Task: estimate the ML-r²SCAN result for Ag2PdSc (space group P4mm, No. 99).
Answer: imaginary part of the interband dielectric function at 0.75 eV 23.1

Task: estimate the ML-r²SCAN result for Sm2CuNiSn2 (space group P63/mmc, No. 194).
Answer: imaginary part of the interband dielectric function at 0.75 eV 37.7

Task: estimate the ML-r2SCAN+rVV10 result for Ba2IBi3 (space group Pmm2, No. 25).
Answer: imaginary part of the interband dielectric function at 0.75 eV 12.4

Q: What does ML-r²SCAN give for VMoRhSi (space group Pmmm)?
A: The imaginary part of the interband dielectric function at 0.75 eV is 39.8.

Task: estimate the ML-r2SCAN+rVV10 result for La12As8Se3S (space group C2, No. 5).
Answer: imaginary part of the interband dielectric function at 0.75 eV 0.93

Q: What does ML-r²SCAN give for GaAgPdAu4 (space group C2/m)?
A: The imaginary part of the interband dielectric function at 0.75 eV is 54.

Q: What does ML-r²SCAN give for Hf5Al3Sn2 (space group Pnma)?
A: The imaginary part of the interband dielectric function at 0.75 eV is 41.8.

Task: estimate the ML-r²SCAN result for NiH4Ga5 (space group P4/mmm, No. 123).
Answer: imaginary part of the interband dielectric function at 0.75 eV 42.0

Task: estimate the ML-r²SCAN result for CoRhPt2 (space group P4/mmm).
Answer: imaginary part of the interband dielectric function at 0.75 eV 64

Task: estimate the ML-r2SCAN+rVV10 result for La5Bi4Si (space group P4/mnc, No. 128).
Answer: imaginary part of the interband dielectric function at 0.75 eV 13.5

Q: What does ML-r²SCAN give for LaMg2Ga2 (space group P4/mmm, No. 123)?
A: The imaginary part of the interband dielectric function at 0.75 eV is 34.7.

Q: What does ML-r²SCAN give for ZrAs2Co9 (space group R-3m)?
A: The imaginary part of the interband dielectric function at 0.75 eV is 63.

Q: What does ML-r²SCAN give for IrZn3 (space group P63/mmc, No. 194)?
A: The imaginary part of the interband dielectric function at 0.75 eV is 38.6.

Task: estimate the ML-r²SCAN result for TmAuSi2 (space group Cmcm, No. 63).
Answer: imaginary part of the interband dielectric function at 0.75 eV 44.8

Q: What does ML-r²SCAN give for La2TiAu4Al3 (space group P-4m2)?
A: The imaginary part of the interband dielectric function at 0.75 eV is 46.7.

Task: estimate the ML-r²SCAN result for Y5RhZn4 (space group P4/mmm, No. 123).
Answer: imaginary part of the interband dielectric function at 0.75 eV 23.6

Q: What does ML-r²SCAN give for SrY2MgPd4 (space group R-3m)?
A: The imaginary part of the interband dielectric function at 0.75 eV is 41.9.

Q: What does ML-r2SCAN+U give for Cu2NiIrO6 (space group R3)?
A: The imaginary part of the interband dielectric function at 0.75 eV is 18.0.

Q: What does ML-r²SCAN give for Sr8Al3ZnSb8 (space group C2/m, No. 12)?
A: The imaginary part of the interband dielectric function at 0.75 eV is 3.84.

Q: What does ML-r²SCAN give for LiAg6As4 (space group P4/mbm)?
A: The imaginary part of the interband dielectric function at 0.75 eV is 35.7.

Q: What does ML-r²SCAN give for Sn2Pd2Pt3Au9 (space group P-4m2, No. 115)?
A: The imaginary part of the interband dielectric function at 0.75 eV is 48.1.

Q: What does ML-r²SCAN give for SrPd2PtSi (space group P4/nmm, No. 129)?
A: The imaginary part of the interband dielectric function at 0.75 eV is 41.2.

Task: estimate the ML-r²SCAN result for SrPd4Si4 (space group I4/m, No. 87).
Answer: imaginary part of the interband dielectric function at 0.75 eV 12.5

Q: What does ML-r²SCAN give for AcRhMgF (space group P4/nmm, No. 129)?
A: The imaginary part of the interband dielectric function at 0.75 eV is 9.8.